# Properties predicted by machine learning (not first-principles results)

SrYMg5Zr5As4 (space group Immm); ML-DFT-r2SCAN; cohesive energy 4.12 eV/atom
U2Al (space group Cmmm); ML-DFT-r2SCAN; cohesive energy 4.93 eV/atom
CrZn3P4 (space group R-3m); ML-r2SCAN+rVV10; cohesive energy 3.05 eV/atom
C8H10Br2N6Zn (space group P-1); ML-r2SCAN+rVV10; cohesive energy 4.55 eV/atom
Si7Sn2Te7Se3 (space group P-4m2); ML-r2SCAN+rVV10; cohesive energy 3.61 eV/atom
Sc2Mn5Si4 (space group Fmmm); ML-DFT-r2SCAN; cohesive energy 4.31 eV/atom
RbNaRuCl6 (space group P312); ML-r2SCAN+rVV10; cohesive energy 3.27 eV/atom
Gd8Te3Ir2S3 (space group Fm-3m); ML-r2SCAN+rVV10; cohesive energy 5.76 eV/atom
Ba4ZrTi7Sn4S24 (space group P-31c); ML-DFT-r2SCAN; cohesive energy 4.80 eV/atom
CrIn7Ge8O16 (space group R3); ML-DFT-r2SCAN; cohesive energy 4.39 eV/atom
GaSnTe8PdPt3 (space group Amm2); ML-DFT-r2SCAN; cohesive energy 3.62 eV/atom
CaPdZn2 (space group Cmcm); ML-DFT-r2SCAN; cohesive energy 2.79 eV/atom
HfMn3Pd9F3 (space group P4/mmm); ML-DFT-r2SCAN; cohesive energy 4.49 eV/atom
Ca3IrO5 (space group P21/c); ML-DFT-r2SCAN; cohesive energy 5.50 eV/atom
Ca16Ti16O47S (space group Fmm2); ML-DFT-r2SCAN; cohesive energy 6.44 eV/atom
CaAu2Sn (space group Fdd2); ML-DFT-r2SCAN; cohesive energy 3.65 eV/atom
Pr10P8H (space group P-1); ML-DFT-r2SCAN; cohesive energy 5.30 eV/atom
C38H20N4O2 (space group P-1); ML-r2SCAN+rVV10; cohesive energy 5.64 eV/atom
LiCuMgSnTe4 (space group I-4); ML-r2SCAN+rVV10; cohesive energy 3.20 eV/atom
Mn3Pd2 (space group Immm); ML-DFT-r2SCAN; cohesive energy 3.97 eV/atom
Y2MgC (space group R3m); ML-r2SCAN+rVV10; cohesive energy 4.88 eV/atom
yttrium monoselenide (YSe) (space group P63/mmc); ML-r2SCAN+rVV10; cohesive energy 5.56 eV/atom
PuBRhO6 (space group P-31c); ML-DFT-r2SCAN; cohesive energy 5.69 eV/atom
Sr2Ca2TlPb (space group I-4m2); ML-DFT-r2SCAN; cohesive energy 2.58 eV/atom